Estimates, from a fitted model

# ML-estimated bulk modulus B [GPa]; ML-estimated volume per atom [Å³]; ML-estimated shear modulus [GPa]; ML-estimated heat of formation [eV atom⁻¹]
Li₀.₄Na₂₃.₆Al₁₃₆: 59 19.78 25.3 -0.02
AsTi₂: 140 15.85 72 -0.90
Ca₀.₀₈₁Mg₀.₀₆₉Al₀.₃₈Ga₁.₅₂Fe₂.₉₂₅Si₃O₁₂: 180 9.97 82 -2.52
yttrium dichloride: 28 25.8 14.9 -2.30
InAgCd₂ [#33]: 61 20.7 19.7 -0.08
La₆MoO₁₂: 120 15.83 53 -3.45
Ba₀.₉₂Ni₄Sb₆.₇₈Sn₅.₂₂: 90 23.1 45.3 -0.32
CsAgTe: 22 36.7 12.3 -0.74